Machine-learning estimates, not calculations

When a hydrogen interstitial beside bismuth on the silicon site in 3C-SiC is calculated with surrogate HSE06, the energy gain upon Bi_Si(+1) + H_i(+1) → Bi_Si–H_i(+2) is -0.39 eV.